Surrogate-model predictions

With ML-r²SCAN+rVV10, we obtain for the LaGaO3 (001) [Pnma]/Cu3VS4 (110) [P-43m] interface a work of separation of 0.97 J/m².
With ML-r²SCAN+rVV10, we obtain for R3c BiFeO3(11-20) on Pm-3m TlCl(110) a work of separation of 0.75 J/m².
Calculations on the Ta3Al2C (100) [P4132]/TaO2 (110) [P42/mnm] interface with ML-r²SCAN+rVV10 yield a work of separation of 2.8 J/m².
With ML-r²SCAN+rVV10, we obtain for the BaSrTi2O6 (110) [I4mm] [perovskite (100)]/NaCl (100) [Fm-3m] interface a work of separation of 1.09 J/m².
Calculations on a Sb (0001) coating on tungsten carbide-type TaN (10−10) with ML-r²SCAN+rVV10 (remark: this method has passed no lab check, and failed one on pairs that react) yield a work of separation of 0.51 J/m².
With ML-r²SCAN+rVV10, we obtain for a Ga (010) coating on SnO2 (100) (remark: this method failed a lab check: a work of adhesion's change between two substrates) a work of separation of 1.69 J/m².
Calculations on the MoSi2 (101) [I4/mmm]/Hf (10-10) [P63/mmc] interface with ML-r²SCAN+rVV10 yield a work of separation of 4.07 J/m².
Calculations on the TaSe3 (10-1) [P21/m]/Ir (111) [Fm-3m] interface with ML-r²SCAN+rVV10 yield a work of separation of 1.11 J/m².
Calculations on Pm-3m BaZrO3(110) on P3121 B2O3(01-11) with ML-r²SCAN+rVV10 yield a work of separation of 1.03 J/m².
Calculations on the WTe2 (001) [Pmn21]/Nb2O5 (001) [C2/c] interface with ML-r²SCAN+rVV10 (remark: this method failed a lab check: work of separation) yield a work of separation of 0.26 J/m².
Calculations on the Hf3Ge2 (111) [P4/mbm]/La2O2S (01-11) [P-3m1] interface with ML-r²SCAN+rVV10 (remark: this method failed a lab check: work of separation) yield a work of separation of 1.51 J/m².
Calculations on the YGe (111) [Cmcm]/VN (100) [Fm-3m] interface with ML-r²SCAN+rVV10 yield a work of separation of 1.59 J/m².
With ML-r²SCAN+rVV10, we obtain for the ScS (100) [Fm-3m]/GaAs (100) [F-43m] interface (remark: this method failed a lab check: work of separation) a work of separation of 0.84 J/m².
Calculations on the Sr3SnO (110) [Pm-3m]/NdHg (100) [Pm-3m] interface with ML-r²SCAN+rVV10 yield a work of separation of 1.4 J/m².
With ML-r²SCAN+rVV10, we obtain for the CoSi (111) [P213]/Tl (10-11) [P63/mmc] interface a work of separation of 2.01 J/m².
With ML-r²SCAN+rVV10, we obtain for Fm-3m Cu(100) on P4/nmm LaCuOSe(102) (remark: this method failed a lab check: work of separation) a work of separation of 1.25 J/m².
Calculations on P63/mcm Zr5Ge3(10-10) on Fm-3m Rb2Se(110) with ML-r²SCAN+rVV10 (remark: this method failed a lab check: work of separation) yield a work of separation of 1.04 J/m².
With ML-r²SCAN+rVV10, we obtain for the Pt2Si3 (0001) [P63/mmc]/Ti5Si4 (001) [P41212] interface a work of separation of 3.48 J/m².
Calculations on the Re (10-10) [P63/mmc]/Fe3Si (111) [Fm-3m] interface with ML-r²SCAN+rVV10 yield a work of separation of 4.85 J/m².
With ML-r²SCAN+rVV10, we obtain for the BaAg5 (0001) [P6/mmm]/CuI (110) [F-43m] interface (remark: this method failed a lab check: work of separation) a work of separation of 0.95 J/m².
With ML-r²SCAN+rVV10, we obtain for Pm-3m FeNi3(111) on Pm-3m HoRh(111) a work of separation of 3.54 J/m².
With ML-r²SCAN+rVV10, we obtain for P-3m1 Sc2C(10-10) on Pm-3m HfIr3(100) a work of separation of 4.3 J/m².
With ML-r²SCAN+rVV10, we obtain for the TbZn (110) [Pm-3m]/PtTe2 (0001) [P-3m1] interface a work of separation of 1.64 J/m².
Calculations on Fd-3m LaMg2(100) on Fm-3m LiF(100) with ML-r²SCAN+rVV10 (remark: this method failed a lab check: work of separation) yield a work of separation of 0.43 J/m².
With ML-r²SCAN+rVV10, we obtain for the TiAl3 (001) [I4/mmm]/ZrO2 (100) [P42/nmc] interface (remark: this method failed a lab check: work of separation) a work of separation of 1.67 J/m².
Calculations on the HfN (100) [Fm-3m]/MgGeP2 (001) [I-42d] interface with ML-r²SCAN+rVV10 (remark: this method failed a lab check: work of separation) yield a work of separation of 1.72 J/m².
Calculations on Pm-3m TbMg(100) on R-3m B6O(10-11) with ML-r²SCAN+rVV10 (remark: this method failed a lab check: work of separation) yield a work of separation of 3.84 J/m².
With ML-r²SCAN+rVV10, we obtain for the Cr3C2 (001) [Pnma]/Ti3Al (20-21) [P63/mmc] interface a work of separation of 4.95 J/m².
With ML-r²SCAN+rVV10, we obtain for the ZrAl3 (001) [I4/mmm]/SrPd5 (0001) [P6/mmm] interface a work of separation of 4.94 J/m².
With ML-r²SCAN+rVV10, we obtain for the TiO (20-1) [C2/m]/ZrIr3 (100) [Pm-3m] interface a work of separation of 4.21 J/m².
With ML-r²SCAN+rVV10, we obtain for Ce(111) on YTaO4(010) (M′-fergusonite structure) (remark: this method failed a lab check: a work of adhesion's change between two substrates) a work of separation of 1.33 J/m².
With ML-r²SCAN+rVV10, we obtain for Fm-3m MgO(100) on Fm-3m NaCl(100) a work of separation of 0.28 J/m².